Estimated by a model fitted to DFT

| formula | method | remark | ideal work of separation [J/m2] |
|---|---|---|---|
| cubic PtAl(100) on a cubic HfRu(100) substrate | ML-estimated r²SCAN+rVV10 | - | 4 |
| I4/mmm SnF4(001) on Pnma BaH2(100) | ML-estimated r²SCAN+rVV10 | - | 1.09 |
| cubic Ir(110) on a rhombohedral LaCuO3(11-20) substrate | ML-estimated r²SCAN+rVV10 | - | 3.18 |
| fluorite-type DyH2(111) on a face-centered cubic Ag(110) substrate | ML-estimated r²SCAN+rVV10 | - | 1.7 |
| tetragonal CrO2(110) on a hexagonal Mo2GaC(10-12) substrate | ML-estimated r²SCAN+rVV10 | - | 2.42 |
| Ama2 Sr2GeSe4(010) on I-42d CuGaTe2(110) | ML-estimated r²SCAN+rVV10 | - | 0.65 |
| rhenium diboride-type ReB2(10−10)/TiN(001) interface | ML-estimated r²SCAN+rVV10 | this method has passed no lab check, and failed one on pairs that react | 2.49 |
| I41md NbAs(103) on Fd-3m Si(111) | ML-estimated r²SCAN+rVV10 | this method failed a lab check: work of separation | 2.04 |
| rhombohedral LaAlO3(10-14) on a C-type Dy2O3(110) substrate | ML-estimated r²SCAN+rVV10 | - | 2.07 |
| trigonal Ti6O(0001) on an orthorhombic Si2N2O(010) substrate | ML-estimated r²SCAN+rVV10 | this method failed a lab check: work of separation | 3.67 |
| half-Heusler VFeSb(110) on a cubic BAs(110) substrate | ML-estimated r²SCAN+rVV10 | - | 2.2 |
| Im-3m Ir3Ge7(110) on P42/mnm V8N(100) | ML-estimated r²SCAN+rVV10 | - | 4.31 |